amorphous Zn54As25In11Ga10 oxide
functional: ML-r2SCAN+rVV10
remark: a learned potential made the glass
energy of formation: -1.71 eV per atom

amorphous C48Si22H14N16 at 2.382 g/cm³
functional: ML-r2SCAN+rVV10
remark: a learned potential made the glass
energy of formation: -0.01 eV per atom

amorphous cobalt-hafnium-iron-boron (53 at.% Co, 11 at.% Hf, 6 at.% Fe and 30 at.% B)
functional: ML-r2SCAN
remark: a learned potential made the glass
energy of formation: -0.14 eV per atom

amorphous Al48La37Zr15 oxynitride with 14% N
functional: ML-r2SCAN+rVV10
remark: a learned potential made the glass
energy of formation: -3.19 eV per atom